Wherever a method is named below, the value is a machine-learned estimate of what it would give, not a calculation or measurement. Some random noise has been added.

The work of separation that surrogate r2SCAN assigns to C54-type TiSi2(001) coated with CoAl(110), with 3.8 atoms of C per square nanometre at the boundary (remark: not checked against measurements) is 2.7 J/m2.
The predicted segregation energy (minimum dopant energy over interface sites minus its energy within the semiconductor) for an interstitial Nb atom in the interfacial region of MoSi2/Ge(110) (remark: an idealized interface), using surrogate r2SCAN, is -1.8 eV.
If you need the best-site segregation energy (interface minus semiconductor interior) for the Os (hcp)/Si(001) heterointerface hosting a single O interstitial (remark: an idealized interface), surrogate r2SCAN gives -1.33 eV.
With the surrogate r2SCAN functional, the separation energy per unit area (after relaxation, impurity kept on the side that minimizes the energy) for an interface holding C at 0.40 monolayer coverage between TiN(001) and TiSi(210) (FeB structure) (remark: not checked against measurements) works out to 1.0 J/m2.
[surrogate HSE06] The incremental binding energy (separate cluster and interstitial minus the combined complex, all neutral) for the complex formed when one Sc atom in an interstitial position joins a vacancy decorated with three In on adjacent substitutional sites in silicon is 1.57 eV.
Q: What is the surrogate r2SCAN relaxed work of separation (cost per unit area of detaching the film, with the impurity on the more favourable face) for an overlayer of W(110) on B-ended aluminium diboride-type ScB2(11-21) with 2.4 C atoms per square nanometre at the buried interface (remark: not checked against measurements)? A: about 4.3 J/m2.
Question: For the S-on-Si substitution at the Ti2AlN (MAX phase)/Si(110) interface (remark: an idealized interface), what is the interface segregation energy (referenced to the dopant inside the semiconductor, negative if the best interface site attracts it) in surrogate r2SCAN? Answer: -2.9 eV.
Density functional theory with surrogate HSE06 puts the binding energy (energy released when two neutral defects form a neutral pair) for the Ag interstitial in the first coordination shell of the Cu interstitial in cubic BN at 2.4 eV.
Checked the surrogate HSE06 complex binding energy (sum of the two neutral formation energies minus that of the neutral pair) for O at a site normally held by N and Be on the Si sublattice on neighbouring sites in β-Si3N4 and got about 5.5 eV.
With surrogate r2SCAN, the segregation energy for the P_Ge substitutional defect at the Ge(110) face beneath a layer of ZrPt3 (relaxed from COD 1522858) (remark: an idealized interface) is -1.0 eV.
